Surrogate-model predictions for materials that may not exist (not first-principles results):

| Compound | Space group | Case | Functional | Remark | Result |
|---|---|---|---|---|---|
| amorphous hafnium tantalum yttrium silicon oxide (Ta/(Hf+Ta+Y+Si) = 0.23, Y/(Hf+Ta+Y+Si) = 0.13, Si/(Hf+Ta+Y+Si) = 0.08) | - | - | ML-r2SCAN+rVV10 | a learned potential made the glass | density 8.1 g/cm³ |
| potassium sodium phosphide KNa₂P | Fm-3m, no. 225 | - | ML-r2SCAN+rVV10 | - | mean lattice thermal conductivity with one isotope of each element at 300 K by the Boltzmann equation in r2SCAN 1.6 W/(m K) |
| Cd₂As₂Te | P222₁, no. 17 | - | ML-r2SCAN | - | shear modulus 18 GPa |
| Ca₂Mn₈SiN₃ | P1, no. 1 | neutral V_Ca defect, Ca-rich | ML-r2SCAN | - | defect formation energy 2.6 eV |